Within ML-r2SCAN+rVV10, a film of Mg(0001) (P63/mmc) on GeSb2Te4(0001) (R-3m) (remark: this method failed a lab check) is found to have a work of separation (WoS) of 0.52 J/m².